Values estimated by a neural network for known or invented materials.

ML-r2SCAN meta-GGA run on Si4GaSbN in Cmcm finished: heat of formation with spin-orbit effects included = -0.05 eV per atom
ML-r2SCAN shifted to the HSE06 gap run on K4Li2HfGe4O13 in P4nc finished: refractive index nc at 589 nm = 1.69
ML-r2SCAN+U run on Zn9CdCu2O12 in P1 finished: mass density = 5.97 g/cc
ML-r2SCAN meta-GGA run on YNi5B2 in Immm finished: imaginary relative permittivity (2nk) at 633 nm = 24.5
ML-r2SCAN meta-GGA run on HfScRuRh in P4mm finished: absorptive part of the interband relative permittivity at 5 eV = 14.1
ML-r2SCAN shifted to the HSE06 gap run on NaSc(CO3)2 in Pmc2_1 finished: refractive-index anisotropy at 589 nm = 0.158
ML-r2SCAN with HSE06 band edges run on ZrSnO4 in Cmmm, Va_Sn, defect formation energy minimized over growth conditions (remark: further charges may be stable) finished: defect formation energy of the -1 charge state for EF at the valence band edge = 9.59 eV
ML-r2SCAN with HSE06 band edges run on Nb3N5 in Cmcm, N_i (remark: further charges may be stable) finished: charge-state transition level (+1/0) under the CBM = 0.76 eV
ML-HSE06 hybrid DFT run on Fr2AgGa3F12 in R-3m finished: predicted minimum direct band gap = 4.76 eV
ML-r2SCAN meta-GGA run on Hf4Pd3Au in Pmm2 finished: density of electronic states at εF = 0.651 per eV per atom
ML-r2SCAN meta-GGA run on Ti4GeN2S in P-6m2 finished: mean atomic volume = 12.5 A^3/atom
ML-r2SCAN meta-GGA run on Y2GaZr3 in P-3m1 finished: density of electronic states at εF = 0.96 per eV per atom
ML-r2SCAN meta-GGA run on LaMg2Pd2 in I4/mmm finished: absorptance averaged over the solar spectrum in the opaque limit = 32.8 %
ML-r2SCAN meta-GGA run on Mg2Ag3 in I4/mmm finished: absorptance averaged over the solar spectrum in the opaque limit = 15.8 %
ML-r2SCAN meta-GGA run on La3Rh2Si2 in C2/c finished: worst-axis ρ0λ = 39.7 ×10⁻¹⁶ Ω m²
ML-r2SCAN meta-GGA run on Ni2ZnGeS4 in I-42m, Va_Zn^{0}, Zn-rich finished: variation of the total magnetic moment = 0.01 μ_B
ML-r2SCAN meta-GGA run on TlBi(AsO4)2 in P-3 finished: effective mass of holes in the c direction = 2.51 mₑ
ML-r2SCAN+U shifted to the HSE06 gap run on FeGa2TiO6 in C2/c finished: predicted offset of the absorption onset above the band gap = 0.176 eV
ML-r2SCAN meta-GGA run on amorphous Mo71Ti14Si11N4 (remark: a learned potential made the glass) finished: average number of nearest neighbors per atom = 12.5
ML-r2SCAN meta-GGA run on ZrAs2Mg in Fm-3m finished: total magnetic moment per atom = 0.000 μB per atom
ML-HSE06 hybrid DFT run on C14H18N2OS in P-1, Va_O (remark: further charges may be stable) finished: charge-state transition level (+1/0) under the CBM = 3.63 eV
ML-r2SCAN+rVV10 with HSE06 band edges run on InSe (0001) (P6_3/mmc)/orthorhombic BaI2 (001) stack finished: CBO (film relative to the substrate) = -2.77 eV
ML-r2SCAN + SOC run on RbNaB2Cl8 in R-3m finished: spin-splitting energy ΔE (VB) = 0.00 meV
ML-r2SCAN meta-GGA run on Ba2Pt3AuAl4 in P-4m2 finished: imaginary relative permittivity (2nk) at 633 nm = 15.1